Machine-learning estimates, not calculations

- rutile GeO2 in P42/mnm, As on Ge's site next to interstitial Mn: ML-estimated HSE06 (remark: shallow levels aren't counted) (3+/2+) charge transition level above the VBM 1.89 eV
- 3C-silicon carbide in F-43m, #216, Cr<sub>i</sub> migration, neutral: ML-r2SCAN migration barrier 3.21 eV
- α-calcium fluoride, (Na<sub>Ca</sub>–Zr<sub>Ca</sub>) defect complex: surrogate HSE06 association energy ((Na<sub>Ca</sub>-Zr<sub>Ca</sub>)<sup>••</sup> from Na<sub>Ca</sub><sup>×</sup> + Zr<sub>Ca</sub><sup>••</sup>, positive if bound) 0.34 eV
- wurtzite GaN in P63mc, Cu on Ga's site next to interstitial Ga: estimated HSE06 association energy ((Cu<sub>Ga</sub>-Ga<sub>i</sub>)<sup>••</sup> from Cu<sub>Ga</sub>′ + Ga<sub>i</sub><sup>•••</sup>, positive if bound) 3.41 eV
- gallium(III) phosphide (GaP), (H<sub>i</sub>–Li<sub>i</sub>) defect complex: surrogate HSE06 association energy (neutral pair from neutral constituents, positive if bound) 2.21 eV
- alpha-aluminum oxide, (C<sub>O</sub>–Cu<sub>i</sub>) defect complex: estimated HSE06 association energy ((C<sub>O</sub>-Cu<sub>i</sub>)<sup>•••••••</sup> from C<sub>O</sub><sup>••••</sup> + Cu<sub>i</sub><sup>•••</sup>, positive if bound) -2.71 eV
- zincblende boron nitride in F-43m, #216, Pt<sub>i</sub> migration, neutral: ML-r2SCAN migration barrier 1.47 eV
- bixbyite In2O3 in Ia-3, Ca on In's site next to interstitial F: estimated HSE06 association energy (neutral pair from neutral constituents, positive if bound) 0.84 eV
- orthorhombic disilicon dinitride oxide in Cmc2<sub>1</sub>, #36, Fe<sub>i</sub> migration, +1 charge state: ML-predicted r2SCAN migration barrier 0.42 eV
- carbon (C) in Fd-3m, #227, (Cu<sub>i</sub>–F<sub>i</sub>) defect complex: ML-HSE06 association energy ((Cu<sub>i</sub>-F<sub>i</sub>)<sup>×</sup> from Cu<sub>i</sub><sup>•</sup> + F<sub>i</sub>′, positive if bound) 1.68 eV
- indium(III) phosphide (InP), Bi<sub>i</sub> migration, +3 charge state: surrogate HSE06 migration barrier 1.48 eV
- monoclinic hafnia in P2<sub>1</sub>/c, #14, (Si<sub>Hf</sub>–Cr<sub>i</sub>) defect complex: ML-estimated HSE06 (remark: shallow levels aren't counted) (0/-) charge transition level above the VBM 4.55 eV
- α-quartz silicon dioxide in P3<sub>2</sub>21, #154, (B<sub>Si</sub>–Hf<sub>Si</sub>) defect complex: ML-estimated HSE06 association energy ((B<sub>Si</sub>-Hf<sub>Si</sub>)′ from B<sub>Si</sub>′ + Hf<sub>Si</sub><sup>×</sup>, positive if bound) 0.31 eV
- Cu2O in Pn-3m, Ag on Cu's site next to Na on Cu's site: surrogate HSE06 (remark: shallow levels aren't counted) (+/0) charge transition level above the VBM 0.22 eV
- aluminum nitride (AlN), (Mg<sub>Al</sub>–Fe<sub>i</sub>) defect complex: estimated HSE06 association energy (Fermi energy at the conduction band edge, positive if bound) 0.28 eV
- silicon (Si), defect pair of a Zn substitutional and interstitial vanadium: estimated HSE06 association energy (neutral pair from neutral constituents, positive if bound) 2.62 eV